A fitted model's guesses for possibly hypothetical materials (not calculations).

[ML-DFT-r2SCAN] La8Mg3Zr9P24Pb4S12 (Im-3m): reflectivity (650 nm) = 37.0 %
[ML-DFT-r2SCAN] CoBiS (Pmn21): reflectivity (650 nm) = 53.1 %
[ML-DFT-r2SCAN] LaRh₃ (Pnma, No. 62): reflectivity (650 nm) = 64.3 %
[ML-DFT-r2SCAN] ordered Hf₀.₅Zr₀.₅Ge (P4/mmm, No. 123): reflectivity (650 nm) = 52.8 %
[ML-DFT-r2SCAN] Sn₂Sr (R3̄m, No. 166): reflectivity (650 nm) = 48.2 %
[ML-DFT-r2SCAN] Hf5ZrAg4 (P4/mmm): reflectivity (650 nm) = 58.0 %
[ML-DFT-r2SCAN] IrMnY (Pnma, No. 62): reflectivity (650 nm) = 52.2 %
[ML-DFT-r2SCAN] CFeNbP (P6₃mc, No. 186): reflectivity (650 nm) = 51.8 %
[ML-DFT-r2SCAN] AlCCa₂Cr (P1̄, No. 2): reflectivity (650 nm) = 48.8 %
[ML-DFT-r2SCAN] MnNi₃Ta₄ (P4/mmm, No. 123): reflectivity (650 nm) = 56.3 %
[ML-DFT-r2SCAN] Hf5ScTi2NiIr (R-3m): reflectivity (650 nm) = 56.7 %
[ML-DFT-r2SCAN] Hf₄In₅La (P4/mmm, No. 123): reflectivity (650 nm) = 49.9 %